Estimated by a model fitted to DFT

According to estimated r²SCAN+rVV10, the body-centered cubic Na (111)/GaSe (0001) (P6₃/mmc) interface (remark: this method failed a lab check: work of separation) has an interfacial work of separation of 0.45 J/m2.
At the estimated r²SCAN+rVV10 level, the tetragonal Si₃Ge (112) [diamond structure (110)]/tetragonal SrMoO₄ (001) interface shows an interfacial work of separation of 0.82 J/m2.
According to estimated r²SCAN+rVV10, NaCl (110) with a Pd (111) overlayer (remark: this method failed a lab check: a work of adhesion's change between two substrates) has an interfacial work of separation of 0.73 J/m2.
At the estimated r²SCAN+rVV10 level, the hexagonal AlN (101̄0)/orthorhombic SrCaSn (100) interface shows an interfacial work of separation of 1.42 J/m2.
According to estimated r²SCAN+rVV10, the C11b TaNi₂ (112)/orthorhombic SrCaGe (101) interface (remark: this method failed a lab check: work of separation) has an interfacial work of separation of 2.22 J/m2.
According to estimated r²SCAN+rVV10, the cubic BP (111)B/trigonal MgO₂H₂ (0001) interface has an interfacial work of separation of 0.44 J/m2.
At the estimated r²SCAN+rVV10 level, the β-Ta₂N (101̄0)/orthorhombic RuB₂ (001) interface shows an interfacial work of separation of 4.23 J/m2.
At the estimated r²SCAN+rVV10 level, the tetragonal Cu₂ZnSiTe₄ (001)/tetragonal FeGa₃ (001) interface shows an interfacial work of separation of 1.39 J/m2.
At the estimated r²SCAN+rVV10 level, Pnma PdGe(011) on Pnma PtSi(011) shows an interfacial work of separation of 2.73 J/m2.
According to estimated r²SCAN+rVV10, GaN (112̄0) with a W (110) overlayer (remark: this method failed its lab check) has an interfacial work of separation of 3.13 J/m2.
According to estimated r²SCAN+rVV10, the cubic Sc₃InN (110)/2H delafossite AgAlO₂ (101̄0) interface (remark: this method failed a lab check: work of separation) has an interfacial work of separation of 2.73 J/m2.
According to estimated r²SCAN+rVV10, the cubic Li₂Te (111)/TiO₂ (101) (P4₂/mnm) interface has an interfacial work of separation of 0.53 J/m2.
At the estimated r²SCAN+rVV10 level, the cubic Laves phase NdMg₂ (111)/cubic SrSe (100) interface (remark: this method failed a lab check: work of separation) shows an interfacial work of separation of 0.82 J/m2.
According to estimated r²SCAN+rVV10, Pm-3m TiIr3(110) on P4/mmm TaRu(101) has an interfacial work of separation of 5.63 J/m2.
At the estimated r²SCAN+rVV10 level, the orthorhombic IrGe (011)/tetragonal NbAs (001) interface shows an interfacial work of separation of 4.1 J/m2.
At the estimated r²SCAN+rVV10 level, P-3m1 PtSe2(0001) on Pm-3m LaZn(110) shows an interfacial work of separation of 1.55 J/m2.